Sr-Be compound Sr₂Be (space group I4/mmm, #139); ML-r2SCAN; mass per unit volume 2.7 g/cc
B₄N₁₂PbSc₃ (space group Pmmm, #47); ML-r2SCAN; mass per unit volume 4.1 g/cc
Ba3TiVO7 (space group I4mm); ML-r2SCAN+U; mass per unit volume 6.0 g/cc
AcGaOS₂ (space group P1̄, #2); ML-r2SCAN+rVV10; mass per unit volume 6.1 g/cc
W₂Se₃ (tungsten selenide) (space group R3̄c, #167); ML-r2SCAN; mass per unit volume 10 g/cc
CePd₂B (cerium palladium boride) (space group I4₁/amd, #141); ML-r2SCAN; mass per unit volume 8.8 g/cc
SrCa3Sn2 (space group Pmc21); ML-r2SCAN; mass per unit volume 3.7 g/cc
BaMgO2 (space group I41/amd); ML-r2SCAN; mass per unit volume 5.1 g/cc